Machine-learning estimates, not calculations

With estimated HSE06, we obtain for a Be substitutional on Ga complexed with a Si substitutional on O in β-Ga2O3 an Eb for Be(Ga)⁻ + Si(O)²⁺ ⇌ (Be(Ga)-Si(O))⁺ (isolated defects minus complex) of 1.66 eV. With surrogate HSE06, we obtain for an Al substitutional on B complexed with a Si substitutional on B in cubic BAs an Eb for neutral pair from neutral constituents (isolated defects minus complex) of -0.04 eV. With ML-HSE06, we obtain for a Ca substitutional on In complexed with a Fe substitutional on In in bixbyite In2O3 (No. 206) an Eb for Ca(In)⁰ + Fe(In)⁰ ⇌ (Ca(In)-Fe(In))⁰ (isolated defects minus complex) of 0.61 eV. With ML-estimated HSE06, we obtain for a single vacancy complexed with a Fe interstitial defect in Si (remark: shallow levels aren't counted) an acceptor ionization energy (0/−) of 0.81 eV. Calculations on P migration by the interstitial mechanism in La2O3 (P-3m1) (hexagonal, charge +1) with ML-predicted r²SCAN yield a migration barrier of 1.21 eV. With ML-estimated HSE06, we obtain for C on B's site next to interstitial K in BN (F-43m) (remark: shallow levels aren't counted) a trap level Et − Ev (2+/0) of 3.78 eV. Calculations on a S substitutional on Si complexed with a vacant Ge site in zinc-blende SiGe (ordered alloy phase) with surrogate HSE06 (remark: shallow levels aren't counted) yield a trap level Et − Ev (−/2−) of 0.95 eV. With ML-predicted HSE06, we obtain for Na on Mo's site next to Se on S's site in 2H-MoS2 (P63/mmc) an Eb for Na(Mo)⁻ + Se(S)⁰ ⇌ (Na(Mo)-Se(S))⁻ (isolated defects minus complex) of 0.25 eV. With ML-estimated HSE06, we obtain for Mo on Zr's site next to Sr on Zr's site in ZrSiO4 (I41/amd) an Eb for neutral pair from neutral constituents (isolated defects minus complex) of 5.4 eV. With ML-estimated HSE06, we obtain for a substitutional As impurity complexed with a N interstitial defect in diamond (C) an Eb for EF at the VBM (isolated defects minus complex) of -0.88 eV. With estimated HSE06, we obtain for an As substitutional on O complexed with a P substitutional on Hf in monoclinic HfO2 an Eb for As(O)³⁺ + P(Hf)⁺ ⇌ (As(O)-P(Hf))⁴⁺ (isolated defects minus complex) of 1.88 eV. Calculations on an Ag substitutional on Ga complexed with a Ga-on-Zn antisite in indium gallium zinc oxide InGaZnO4 (No. 10) (ordered alloy phase) with surrogate HSE06 yield an Eb for Ag(Ga)⁺ + Ga(Zn)⁺ ⇌ (Ag(Ga)-Ga(Zn))²⁺ (isolated defects minus complex) of -0.22 eV. With ML-predicted HSE06, we obtain for B on C's site next to interstitial Cr in 4H-SiC (P63mc) an Eb for B(C)⁰ + Cr(i)²⁺ ⇌ (B(C)-Cr(i))²⁺ (isolated defects minus complex) of 1.62 eV. Calculations on a Mn substitutional on Mg complexed with a Sn substitutional on Mg in magnesium oxide MgO with ML-predicted HSE06 yield an Eb for Mn(Mg)⁰ + Sn(Mg)⁰ ⇌ (Mn(Mg)-Sn(Mg))⁰ (isolated defects minus complex) of 0.31 eV. Calculations on interstitial vanadium diffusion in zircon-type HfSiO4 (No. 141) (5+ charge state) with ML-predicted r²SCAN yield a migration barrier of 0.87 eV. With ML-estimated r²SCAN, we obtain for the Be–vacancy pair moving on the Ga sublattice in gallium phosphide GaP (4- charge state) a migration barrier of 2.08 eV. With estimated HSE06, we obtain for a B substitutional on Al complexed with a Mn interstitial defect in theta-Al2O3 (No. 12) (remark: shallow levels aren't counted) a donor ionization energy (+/0) of 2.1 eV. Calculations on Zr migration by the vacancy mechanism in CoSi2 (Fm-3m) (fluorite-type, on Si's site, paired with a vacancy of Si) with ML-estimated r²SCAN yield a migration barrier of 2.03 eV. With ML-HSE06, we obtain for a Sr substitutional on Ca complexed with a Cu interstitial defect in alpha-CaF2 an Eb for EF at midgap (isolated defects minus complex) of 0.17 eV. Calculations on Ca on Zr's site next to W on Zr's site in HfZrO4 (Pc) (an ordered alloy) with estimated HSE06 yield an Eb for neutral pair from neutral constituents (isolated defects minus complex) of 5.19 eV. Calculations on interstitial Sc diffusion in aluminum nitride AlN (3+ charge state) with surrogate r²SCAN yield a migration barrier of 1.73 eV. With surrogate HSE06, we obtain for a C substitutional on Y complexed with a Si substitutional on Y in cubic Y2O3 an Eb for C(Y)⁺ + Si(Y)⁺ ⇌ (C(Y)-Si(Y))²⁺ (isolated defects minus complex) of 1.22 eV. With ML-HSE06, we obtain for a Cl interstitial defect complexed with a Cu interstitial defect in quartz-type GeO2 an Eb for Cl(i)⁻ + Cu(i)⁺ ⇌ (Cl(i)-Cu(i))⁰ (isolated defects minus complex) of 1.57 eV. With estimated HSE06, we obtain for a Sn substitutional on Si complexed with a Li interstitial defect in sinoite (Si2N2O) an Eb for Sn(Si)²⁻ + Li(i)⁺ ⇌ (Sn(Si)-Li(i))⁻ (isolated defects minus complex) of 2.56 eV.